Machine-learning estimates

With an ML model of a learned potential, we obtain for amorphous S71Y24Ti5 oxynitride with 28% N a density of 3.67 g/cm³. Calculations on AsCs3O11PtS3 (P2_1/m, No. 11) with ML-r²SCAN+rVV10 yield a formation energy of -1.64 eV/atom. Calculations on Be9Ge4S2Te17Zn6 (Cmc2_1, No. 36) with ML-r²SCAN yield a formation energy of -0.45 eV/atom. Calculations on the NbRh3/InGaAs2 (001) contact with ML-r²SCAN with HSE06 band edges (remark: this method failed a lab check) yield an electron barrier of 0.02 eV. Calculations on a-Hf0.82La0.15Si0.03O1.93 with ML-r²SCAN+rVV10 (remark: a learned potential made the glass) yield a density of 8.75 g/cm³. Calculations on amorphous silicon hafnium yttrium oxynitride (Si0.51Hf0.42Y0.07O0.922N0.695) with ML-r²SCAN with HSE06's shift (remark: a learned potential made the glass; this method failed a lab check) yield a predicted Tauc gap of 4.04 eV. Calculations on Pnma GeSe(100) on P63mc ZnO(11-20) with ML-r²SCAN+rVV10 (remark: this method failed a lab check) yield a work of separation of 0.73 J/m². With ML-HSE, we obtain for I at the S position (I(S)) in ordered CdSe0.5S0.5 (P-4m2, No. 115) (remark: further charges may be stable) a transition level above valence band (+1/0) of 1.77 eV.